Machine-learning estimates, not calculations

According to ML-predicted HSE06, Te on O's site next to interstitial O in α-quartz SiO2 has a complex binding energy for total charge -2 of 1.28 eV.
At the ML-HSE06 level, a complex of B replacing a N atom and Sn at a B site in h-BN [P63/mmc] shows a charge-conserving binding energy for B_N(-1) + Sn_B(0) → B_N–Sn_B(-1) of 3.4 eV.
At the surrogate HSE06 level, Cr on the C site paired with S replacing a C atom in 4H-SiC shows an energy released by the reaction Cr_C(0) + S_C(+2) → Cr_C–S_C(+2) of 0.25 eV.
At the ML-HSE06 level, Cl at a site normally held by As next to the Te-on-As substitution in cubic BAs [F-43m] shows a neutral binding energy of 0.36 eV.